# Estimates from a network trained on simulations for possibly hypothetical materials (not calculations)

## NiGe(011) with a Pd(111) overlayer
ML-r²SCAN+rVV10 results
remark: this method failed a lab check
W_ad (capped at 2γ_metal): 3.12 J m-2

## Yb2CaS4 (space group Fd-3m)
ML-r²SCAN shifted to the HSE06 gap results
real part of the complex refractive index at 589 nm: 2.34

## La8Zn3FePt4 (space group P21/m)
ML-DFT-r2SCAN results
density of states at the Fermi energy including spin-orbit interaction: 0.75 per eV per atom

## In3AuN4 (space group Cm)
ML-DFT-r2SCAN results
F_vib including zero-point energy at 1000 K: -274 meV atom⁻¹

## Sr2Ba4Bi3Ge (space group P-4m2)
ML-DFT-HSE06 results
estimated band gap including spin-orbit coupling: 0.01 eV

## melt-quenched amorphous Al0.38Hf0.25B0.19Si0.18O0.77N0.63
ML-r²SCAN+rVV10 results
remark: a learned potential made the glass
average coordination number of the cations: 4.42

## Ag2GeTeSe6 (space group P-1), evaluated at temperature T = 300 K
ML-DFT-r2SCAN results
lattice thermal diffusivity α_L: 0.334 mm²/s

## V2MnSn (space group P4mm)
ML-DFT-r2SCAN results
transport spin polarization P_t: 17 %

## Ru4GaAl3 (space group Pmmm)
ML-DFT-r2SCAN results
absorptive part of the interband relative permittivity at 3 eV: 10.9

## Sn3ZrIn2 (space group P4/mmm)
ML-DFT-r2SCAN results
elastic modulus c33: 92 GPa

## RhRuO4 (space group I4_1md)
ML-DFT-r2SCAN results
reflectance at the local minimum of the reflection spectrum: 24.1 %

## Sr2Tl3InSe8 (space group P-6m2), (10-10) surface
ML-r²SCAN+rVV10 results
estimated surface bandgap E_g: 0.36 eV